# Approximate values from a learned model (not calculations)

According to ML-DFT (r2SCAN), hexagonal Cu1 Ge3 Zr5 in P63/mcm (remark: without LO-TO splitting) has a highest-frequency Γ mode without LO–TO splitting of 269 cm-1.

At the ML-DFT (r2SCAN) level, tetragonal Ca3 Cu2 F2 O4 in I4/mmm (remark: without LO-TO splitting) shows a highest-frequency Γ mode without LO–TO splitting of 615 cm-1.